These calculated values have been blurred a little, so none is exact

approximate HSE06 hybrid DFT run on cubic In2O3, N_O-F_i (remark: N_O–F_i(+1) can rearrange into a lower defect; the host may rearrange around N_O–F_i(+1); N_O–F_i(0) can rearrange into a lower defect; the host may rearrange around N_O–F_i(0); N_O–F_i can rearrange into a lower defect) finished: (+1/0) level relative to the valence band maximum = 1.71 eV
approximate HSE06 hybrid DFT run on cubic BAs in F-43m, Si_As-V_As (remark: Si_As–v_As(0) can rearrange into a lower defect; Si_As–v_As(-1) can rearrange into a lower defect) finished: (0/-1) level relative to the valence band maximum = 0.8 eV
approximate HSE06 hybrid DFT run on alpha-GaN, As_N-H_i finished: (+1/-1) level relative to the valence band maximum = 2.28 eV
approximate HSE06 hybrid DFT run on h-BN in P63/mmc, Be_B-Si_B finished: (+1/0) level relative to the valence band maximum = -0.21 eV
approximate HSE06 hybrid DFT run on InGaZnO4 in P2/m, Sn_In-W_In, ordered alloy structure finished: (+3/+2) level relative to the valence band maximum = 2.31 eV
approximate HSE06 hybrid DFT run on 4H-SiC in P63mc, As_Si-N_i finished: (+1/0) level relative to the valence band maximum = 1.79 eV
approximate HSE06 hybrid DFT run on diamond cubic Si, Mn_i finished: (+1/0) level relative to the valence band maximum = 1.44 eV
approximate HSE06 hybrid DFT run on monoclinic ZrO2 in P21/c, Ca_Zr-Mg_Zr (remark: the host may rearrange around Ca_Zr–Mg_Zr(-2)) finished: (-2/-4) level relative to the valence band maximum = 1.88 eV
approximate HSE06 hybrid DFT run on theta-Al2O3, V_Al-V_O finished: (+2/+1) level relative to the valence band maximum = -0.27 eV
approximate HSE06 hybrid DFT run on wurtzite BeO in P63mc, V_O-V_O (remark: v_O–v_O(-4) may not be converged) finished: (-2/-4) level relative to the valence band maximum = 8.49 eV
approximate HSE06 hybrid DFT run on ZrSiO4 in I41/amd, P on Si's site finished: (+1/-1) level relative to the valence band maximum = 5.49 eV
approximate HSE06 hybrid DFT run on A-type La2O3, O_i-O_i finished: (+2/0) level relative to the valence band maximum = 0.98 eV